* Ru5Mg (C2): ML-r2SCAN+D4 bulk modulus 246 GPa
* Cu3Y3Rb2H18 (P31m): ML-r²SCAN bulk modulus 35.3 GPa
* PdTc (P6_3/mmc): ML-r²SCAN bulk modulus 259 GPa
* C20H20Cu5N6O14 (P-1): ML-r2SCAN+rVV10 bulk modulus 26.5 GPa